A fitted model's guesses for known or invented materials (not calculations).

ML-G0W0 with spin-orbit coupling run on CdHf₂O₆Sr in Cmcm, No. 63 finished: predicted VBM–CBM gap = 5.16 eV
ML-HSE06 run on Ba₂La₃Te₆ in C2/m, No. 12 finished: predicted VBM–CBM gap = 0.00 eV
ML-HSE06 run on K₂O₇P₂Zn in P4₂/mnm, No. 136 finished: predicted VBM–CBM gap = 6.28 eV
ML-HSE06 run on Ir₂NbSb₂Sc in Pmn2₁, No. 31 finished: predicted VBM–CBM gap = 1.20 eV
ML-HSE06 run on Ca6Fe(CN2)2N3 in P21212 finished: predicted VBM–CBM gap = 1.82 eV
ML-HSE06 run on AsF₁₂GdK₃Rb in R-3, No. 148 finished: predicted VBM–CBM gap = 6.70 eV
ML-HSE06 run on Ba₂O₈Ti₃ in Pmmn, No. 59 finished: predicted VBM–CBM gap = 4.02 eV
ML-HSE06 run on F₂PdS in P-1, No. 2 finished: predicted VBM–CBM gap = 1.78 eV
ML-HSE06 run on AlBaCaCoO₅ in P2₁2₁2₁, No. 19 finished: predicted VBM–CBM gap = 3.05 eV
ML-DD-r²SCANH with spin-orbit coupling run on SbScSe₃ in P2₁/m, No. 11 finished: predicted VBM–CBM gap = 1.17 eV
ML-HSE06 run on As₃Rh₄Se₅ in R3, No. 146 finished: predicted VBM–CBM gap = 0.00 eV
ML-HSE06 run on Ge₃O₂₇Sc₁₂Tm₂ in Cmcm, No. 63 (remark: 4f levels left out) finished: predicted VBM–CBM gap = 5.38 eV
an ML model of an optimally tuned hybrid with spin-orbit coupling run on Al₂Ga₂HfRb₂Te₁₃ in P-1, No. 2 finished: predicted VBM–CBM gap = 1.76 eV
ML-HSE06 run on ordered Cs₀.₅Rb₁.₅Zr₀.₂₅Ti₀.₇₅Sb₂ in P1, No. 1 finished: predicted VBM–CBM gap = 0.98 eV
ML-HSE06 run on Cl₈Co₂Rb₃ in R-3m, No. 166 finished: predicted VBM–CBM gap = 0.00 eV
ML-G0W0 with spin-orbit coupling run on Na2Cd3GeTe3Se2S in P1 finished: predicted VBM–CBM gap = 2.07 eV
ML-HSE06 run on Mg₃O₇Zn₄ in Immm, No. 71 finished: predicted VBM–CBM gap = 3.76 eV
ML-HSE06 run on GaHf₂O₈Ta in Imm2, No. 44 finished: predicted VBM–CBM gap = 4.67 eV
ML-HSE06 run on Ag₂Au₃GeHf₃S₉ in Pna2₁, No. 33 finished: predicted VBM–CBM gap = 0.00 eV
ML-GW (G0W0 from r²SCAN) run on ordered Cd₀.₅Hg₀.₅Se in Pmn2₁, No. 31 finished: predicted VBM–CBM gap = 0.60 eV
ML-HSE06 run on TeMo2F18 in R-3 finished: predicted VBM–CBM gap = 5.40 eV
ML-HSE06 run on Cs2Ge2S5 in P-43m finished: predicted VBM–CBM gap = 3.76 eV
ML-HSE06 run on O₄SeTe in C2/c, No. 15 finished: predicted VBM–CBM gap = 4.00 eV
ML-HSE06 run on Ca₆Co₄CsH₂₁Mg in P2₁/c, No. 14 finished: predicted VBM–CBM gap = 1.96 eV